Calculated results with some random noise added

HfZrO4 (Pc), Y substituting for Hf and Y on the Hf sublattice side by side, an ordered alloy by approximate HSE06 → pair binding energy for a Fermi level at the conduction band's bottom -0.28 eV
wurtzite GaN, Fe_Ga-O_N complex by approximate HSE06 → energy released by the reaction Fe_Ga(-1) + O_N(+1) → Fe_Ga–O_N(0) 1.1 eV
4H-SiC (P63mc), Ga_Si-C_i complex by approximate HSE06 → binding energy, neutral complex from neutral partners 2.16 eV
monoclinic ZrO2 (P21/c), substitutional Hf on the Zr site and one O atom in an interstitial position on neighbouring sites by approximate HSE06 → pair binding energy (Hf_Zr(0) + O_i(0) → Hf_Zr–O_i(0)) 0.27 eV
β-Ga2O3, Al_Ga-V_Ga complex by approximate HSE06 (remark: Al_Ga–v_Ga can rearrange into a lower defect; v_Ga can rearrange into a lower defect) → binding energy associated with Al_Ga(0) + v_Ga(-3) → Al_Ga–v_Ga(-3) 0.08 eV
zinc-blende ZnS (F-43m), V_S-V_Zn pair by approximate HSE06 → binding energy (positive if they attract) (Fermi level at mid-gap) 2.54 eV
rhombohedral LaAlO3, substitutional Sr on the La sublattice beside a N_O substitution by approximate HSE06 → binding energy (positive if they attract) (N_O(+4) + Sr_La(-1) → N_O–Sr_La(+3)) 0.58 eV
β-Si3N4, C occupying one N site in the first coordination shell of one C atom in place of a host Si atom by approximate HSE06 → complex binding energy for total charge -3 -0.32 eV
zinc-blende InP, N on P's site next to O on P's site by approximate HSE06 → binding energy of the neutral pair 0.05 eV
ZrSiO4 (I41/amd), H_i interstitial beside the oxygen vacancy by approximate HSE06 → complex binding energy, v_O(+2) + H_i(+1) → v_O–H_i(+3) -0.08 eV
wurtzite AlN, substitutional Be on the Al sublattice paired with a Zr atom occupying an Al site by approximate HSE06 → binding energy associated with Be_Al(0) + Zr_Al(+1) → Be_Al–Zr_Al(+1) 0.21 eV
tungstenite (WS2) (P63/mmc), complex of a Nb_W substitution and a S vacancy by approximate HSE06 → complex binding energy, Nb_W(-1) + v_S(0) → Nb_W–v_S(-1) -0.05 eV
α-quartz SiO2, single B atom replacing Si and substitutional Ge on the Si site on neighbouring sites by approximate HSE06 → binding energy at E_F = mid-gap 0.19 eV
rock-salt MgO, single Sc atom replacing Mg and one Li atom in place of a host Mg atom side by side by approximate HSE06 → binding energy associated with Li_Mg(-1) + Sc_Mg(+1) → Li_Mg–Sc_Mg(0) 0.24 eV
In0.5Ga0.5As, with In and Ga in alternate (001) planes (the real alloy is mostly random), complex of Sn substituting for In and a V_In vacancy by approximate HSE06 (remark: Sn_In–v_In can rearrange into a lower defect; v_In can rearrange into a lower defect) → pair binding energy (Sn_In(+1) + v_In(-2) → Sn_In–v_In(-1)) 0.9 eV
α-Al2O3, substitutional Hf on the Al site directly beside the Si-on-Al substitution by approximate HSE06 → binding energy (positive if they attract) (Hf_Al(+1) + Si_Al(+1) → Hf_Al–Si_Al(+2)) -0.27 eV
zinc-blende GaSb (F-43m), Te at a Sb site paired with a Sb vacancy by approximate HSE06 (remark: Te_Sb–v_Sb(0) can rearrange into a lower defect; the host may rearrange around Te_Sb–v_Sb(0); Te_Sb–v_Sb can rearrange into a lower defect; v_Sb(-1) can rearrange into a lower defect; v_Sb can rearrange into a lower defect) → energy gain upon Te_Sb(+1) + v_Sb(-1) → Te_Sb–v_Sb(0) 0.69 eV
germanium, S_Ge substitutional defect paired with the O interstitial at nearest-neighbour distance by approximate HSE06 → reaction energy gain for S_Ge(+2) + O_i(0) → S_Ge–O_i(+2) 0.57 eV
zinc-blende CdTe, nearest-neighbor pair of phosphorus at a tellurium site and gallium in place of one cadmium atom by approximate HSE06 (remark: the host may rearrange around P_Te(+1)) → complex binding energy with E_F at the valence band's top 0.29 eV
monoclinic HfO2, 1NN complex of a single C atom replacing O with C occupying one O site by approximate HSE06 (remark: a level of C_O–C_O may be missing) → binding energy with pair and constituents neutral 5.33 eV
cubic In2O3, complex of Sn substituting for In and a vacant O site by approximate HSE06 → binding energy of the pair in charge state +1 0.3 eV
zinc-blende ZnSe, In_Zn-V_Se complex by approximate HSE06 → binding energy of the pair in charge state -1 2.23 eV
hafnon, HfSiO4, N substituting for O next to N in place of one O atom by approximate HSE06 → binding energy (positive if they attract) (Fermi level at mid-gap) -0.36 eV
zinc-blende GaP, magnesium on the gallium site next to a missing gallium atom by approximate HSE06 (remark: Mg_Ga–v_Ga can rearrange into a lower defect; v_Ga can rearrange into a lower defect) → binding energy evaluated at the conduction band's bottom -0.43 eV
CaF2 (Fm-3m), V_F vacancy paired with a missing fluorine atom by approximate HSE06 → binding energy (positive if they attract) (Fermi level at the host's own trapped hole's level) -0.69 eV
bixbyite Y2O3, V_O-H_i pair by approximate HSE06 → pair binding energy (v_O(-1) + H_i(-1) → v_O–H_i(-2)) 0.02 eV
tetragonal SrTiO3 (I4/mcm), Al on Ti's site next to a vacancy of Sr by approximate HSE06 (remark: sensitive to the host's soft mode; the perfect host can distort, which the reference lacks) → binding energy (positive if they attract) (Al_Ti(-1) + v_Sr(-2) → Al_Ti–v_Sr(-3)) -0.33 eV
wurtzite ZnO (P63mc), In substituting for Zn beside Cl substituting for O by approximate HSE06 → binding energy in the neutral charge state -1.14 eV
diamond cubic Si (Fd-3m), P at a Si site paired with S on the Si site by approximate HSE06 → Fermi-level-dependent binding energy at the conduction band's bottom 1.31 eV
zinc-blende AlAs, C_As-V_As complex by approximate HSE06 → complex binding energy with E_F at mid-gap 0.76 eV
crystalline InGaZnO4, with Ga and Zn ordered in rows, Ga at a site normally held by Zn and Ga occupying one Zn site on neighbouring sites by approximate HSE06 → binding energy (Fermi level at the conduction band's bottom) -0.58 eV
hexagonal La2O3, Ge at a site normally held by La paired with Si at a site normally held by La at nearest-neighbour distance by approximate HSE06 → binding energy at E_F = mid-gap -0.07 eV